Estimated by a model fitted to DFT

Task: estimate the estimated r2SCAN+rVV10 result for Pnma ZrGe(001) on top of I4/mmm Ca$_4$Bi$_2$O(001) (remark: this method failed a lab check: work of separation).
Answer: interface separation energy 0.96 J m⁻²

Task: estimate the estimated r2SCAN+rVV10 result for Pm$\bar{3}$m TbMg(100) on top of I4$_1$/a CaMoO$_4$(001) (remark: this method failed a lab check: work of separation).
Answer: interface separation energy 2.81 J m⁻²

Q: What does estimated r2SCAN+rVV10 give for P$\bar{4}$2$_1$c Pd$_4$Se(110) on top of I4/m Ti$_5$Te$_4$(110)?
A: The interface separation energy is 2.21 J m⁻².

Q: What does estimated r2SCAN+rVV10 give for Pnnm NiSb$_2$(010) on top of P2$_1$2$_1$2$_1$ GeF$_2$(100) (remark: this method failed a lab check: work of separation)?
A: The interface separation energy is 0.5 J m⁻².